Estimates, from a fitted model

Table. ML-estimated elastic modulus [GPa].
YCuSO 120
Ca0.7Sr0.3Co1.88As2 110
Eu3In3IrN3 110
MnGa3Zr2 180
Na2Te2O7 110
SeCoSb 180
Hf0.2Ca0.8Al3 110
V0.4Co2.6 250
SnBa3Te4 46
Sr2YbTaO6 190
Zr2.41Ni2Sn0.59 150
Fe0.99Ni0.01 200
Y2HfCr3 80
OsSn2 160
copper titanate 140
VCo2 240
ZnCu3Ru4O12 190
Ba4AlSb3P2Fe2 63
Al0.94In0.06 77
TaCo2ReO8 160
Ti2P8O9I 60
YBr6 12
NNb4Ti4Zr 170
BaSrSi 39
HoAs5O14 90
NiTeH12Se4 18
InB 120
Al1.05Cr0.95O3 350
Ni2CdSi2 160
Tb5Al12Ga5Si6Ru4 160
Pm-3m TbMn 70
TiMnCl 90